## Ni7P3Pd (space group R-3c)
ML-r2SCAN+rVV10 results
intensity reflection coefficient at 633 nm: 54.5 %

## MgNiIn3 (space group Cmmm)
ML-DFT-r2SCAN results
intensity reflection coefficient at 633 nm: 66.8 %

## Pt2AuGe4 (space group R-3m)
ML-DFT-r2SCAN results
intensity reflection coefficient at 633 nm: 62.2 %

## YCo2AsN (space group Cmcm)
ML-DFT-r2SCAN results
intensity reflection coefficient at 633 nm: 49.3 %

## BaPd4Ge4 (space group I4/m)
ML-DFT-r2SCAN results
intensity reflection coefficient at 633 nm: 55.6 %

## ZrTa5Nb4 (space group P4/mmm)
ML-DFT-r2SCAN results
intensity reflection coefficient at 633 nm: 57.4 %

## MoPt6Cu (space group P4/mmm)
ML-DFT-r2SCAN results
intensity reflection coefficient at 633 nm: 71.1 %

## Ta5Ga8Pd15Au12 (space group C2/m)
ML-DFT-r2SCAN results
intensity reflection coefficient at 633 nm: 57.4 %

## Y6NiIr (space group C2/m)
ML-r2SCAN+rVV10 results
intensity reflection coefficient at 633 nm: 52.3 %

## CaCu2Sn2 (space group C2/m)
ML-DFT-r2SCAN results
intensity reflection coefficient at 633 nm: 47.1 %

## CaScPdAs2 (space group I-4m2)
ML-DFT-r2SCAN results
intensity reflection coefficient at 633 nm: 35.8 %

## Sm4CuNi3Sn4 (space group P6_3/mmc)
ML-DFT-r2SCAN results
intensity reflection coefficient at 633 nm: 48.2 %

## As2HfNi (space group P4/mmm)
ML-DFT-r2SCAN results
intensity reflection coefficient at 633 nm: 56.1 %

## Cu6AuGa2 (space group Immm)
ML-DFT-r2SCAN results
intensity reflection coefficient at 633 nm: 78.5 %

## LaYNi2Sn2 (space group P-3m1)
ML-DFT-r2SCAN results
intensity reflection coefficient at 633 nm: 44.9 %

## W3Ni2Ru2 (space group Cmmm)
ML-DFT-r2SCAN results
intensity reflection coefficient at 633 nm: 63.8 %